Machine-learning estimates, not calculations

| Compound | Method | Remark | Result |
|---|---|---|---|
| P6/mmm ThNi2(0001) on Pm-3m VIr3(111) | ML-r2SCAN+rVV10 | - | ideal work of separation (W_sep) 4.59 J m⁻² |
| TiAl(101) on Nb2C(0001) (anti-CdI2 structure) | ML-r2SCAN+rVV10 | this method has passed no lab check, and failed one on pairs that react | separation work 4.33 J m⁻² |
| I4/m Nb5Te4(110) with a Fm-3m HfB12(100) overlayer | ML-r2SCAN+rVV10 | - | ideal work of separation (W_sep) 1.41 J m⁻² |
| Sr(001) on LiTaO3(11−20) (lithium niobate structure) | ML-r2SCAN+rVV10 | this method failed a lab check: a work of adhesion's change between two substrates | separation work 1.31 J m⁻² |
| P63/m Ti3Se4(10-10) with a C2/m Hf2Te(100) overlayer | ML-r2SCAN+rVV10 | - | ideal work of separation (W_sep) 1.79 J m⁻² |
| Fm-3m Pt(100) on Cmcm FeAl6(001) | ML-r2SCAN+rVV10 | - | ideal work of separation (W_sep) 5.67 J m⁻² |
| P4/nmm SnO(001) with a Fd-3m ZrW2(100) overlayer | ML-r2SCAN+rVV10 | this method failed a lab check: work of separation | ideal work of separation (W_sep) 1.71 J m⁻² |
| Cmcm TiSi2(010) with a P4/mbm YB4(001) overlayer | ML-r2SCAN+rVV10 | - | ideal work of separation (W_sep) 3.76 J m⁻² |